Estimates from a network trained on simulations for known or invented materials (not calculations)

hexagonal Hf (0001)/orthorhombic Si₂N₂O (100) interface by ML-r²SCAN+rVV10 with HSE06 band edges (remark: this method failed a lab check) -> n-type SBH 3.31 eV
orthorhombic Ni₂Ge (001)/cubic ZnS (110) interface by ML-r²SCAN+rVV10 with HSE06 band edges (remark: this method failed a lab check) -> n-type SBH 1.48 eV
SrGa2As2Se [P21/c] by ML-r²SCANh -> εs 14.2
Tb₆TeBr₁₀ [P-1] by ML-DFT-HSE06 (remark: 4f levels left out) -> predicted bandgap energy 0.46 eV